Every entry in this file is a machine-learned estimate of what the listed functional would return, not a calculated or measured result. Some random noise has been added.

Applied to a single W interstitial at the interface of SiGe(001) with an overlayer of Lu (remark: an idealized interface), surrogate r2SCAN gives the interface segregation energy (lowest-energy interface site minus semiconductor bulk site) as -1.8 eV.
Applied to an interstitial Mo atom and the Te-on-O substitution side by side in anatase TiO2 (remark: all defects neutral), surrogate HSE06 gives the defect-pair binding energy as about 0.4 eV.
For the nearest-neighbour pair of the vanadium interstitial and an extra Ru atom between lattice sites in silicon, the neutral complex binding energy expected from surrogate HSE06 is about 0.83 eV.
Checked the surrogate HSE06 defect-pair binding energy for the nearest-neighbour configuration of the Sc-on-Ge substitution and one Sc atom in an interstitial position in SiGe (F-43m) (remark: all defects neutral) and got 2.2 eV.
Density functional theory with surrogate r2SCAN puts the bulk-to-interface segregation energy for interstitial O located at the Si(111)/Ir boundary (remark: an idealized interface) at -0.2 eV.
Using surrogate HSE06, we find that the pairing energy (isolated neutral defects minus neutral pair, positive if bound) for an extra Cu atom between lattice sites captured by the O monovacancy in monoclinic HfO2 is about 2.1 eV.
The surrogate HSE06 functional places the pair binding strength (energy by which the neutral pair lies below its separate neutral constituents) for Ti occupying one Al site and the Au-on-Al substitution in adjacent positions in the α-Al2O3 lattice at 5.2 eV.
Entry for an interstitial Ti atom in the first coordination shell of Br on the Te sublattice in zinc-blende ZnTe: surrogate HSE06 pairing energy (isolated neutral defects minus neutral pair, positive if bound) = 0.5 eV.
For Os(0001) on δ-MoN-type MoN(10-10) with O impurities at 1.2e15 cm⁻² trapped beneath the film (remark: this method has passed no lab check, and failed one on pairs that react), the surrogate r2SCAN+rVV10 relaxed adhesion energy (work per area to split the interface, minimized over which surface keeps the impurity) is 1.70 J/m².
As for Y2O3 (Ia-3) with an extra Ti atom between lattice sites sitting right next to an extra vanadium atom between lattice sites, the neutral-state binding energy with surrogate HSE06 comes out at 0.8 eV.
Applied to a film of Pd(111) on wolframite-type ZnWO4(010) with F impurities at 2.2e14 cm⁻² at the interface (remark: not checked against measurements), surrogate r2SCAN gives the relaxed work of separation (cost per unit area of detaching the film, with the impurity on the more favourable face) as 0.71 J/m².
Result for N at a site normally held by Si sitting between the Ta3Sn film and the Si(111) surface (remark: an idealized interface), surrogate r2SCAN level, segregation energy (dopant energy at the best interface site minus that inside the semiconductor): about -3.61 eV.
The value we adopt for the surrogate HSE06 complex binding energy (sum of the two neutral formation energies minus that of the neutral pair) of a single S atom replacing As adjacent to one Sc atom in an interstitial position in InGaAs2 is about 0.37 eV.
This section concerns a defect pair in Si (Fd-3m) with Re on a host lattice site next to Ga on a host lattice site (remark: all defects neutral), whose pairwise binding energy in surrogate HSE06 is 0.0 eV.
For the segregation energy (dopant energy at the best interface site minus that inside the semiconductor) of the Cr/Si(001) interface with the Al interstitial (remark: an idealized interface), surrogate r2SCAN yields -3.3 eV.
